La7NpBr12 (R-3, rhombohedral) by ML-r2SCAN+rVV10 => E_coh (SOC) 4.4 eV per atom
ErNi9In2 (P4/mbm) by ML-r²SCAN => E_coh (SOC) 4.3 eV per atom
HfTaCoP (P21/m) by ML-r²SCAN => E_coh (SOC) 6.3 eV per atom
NaSc2Ga7SnIrPd4 (I-4m2, tetragonal) by ML-r²SCAN => E_coh (SOC) 4.0 eV per atom
Sc2MgRu4Sn3 (P-4m2, tetragonal) by ML-r²SCAN => E_coh (SOC) 4.6 eV per atom
HfTiRh4Al2 (P4/mmm, tetragonal) by ML-r²SCAN => E_coh (SOC) 6.0 eV per atom
CsKPb2Cl6 (R3, rhombohedral) by ML-r2SCAN+rVV10 => E_coh (SOC) 3.0 eV per atom
SrLa2SnTe2 (P-3m1) by ML-r2SCAN+rVV10 => E_coh (SOC) 4.6 eV per atom
TiTaBi2 (P4mm) by ML-r²SCAN => E_coh (SOC) 4.0 eV per atom
As5Ag6 (C2/m, monoclinic) by ML-r²SCAN => E_coh (SOC) 2.8 eV per atom
Mg2TaPt3Cu3 (Cc, monoclinic) by ML-r²SCAN => E_coh (SOC) 4.7 eV per atom
Cr3Ge (Pm-3n, cubic) by ML-r²SCAN => E_coh (SOC) 3.5 eV per atom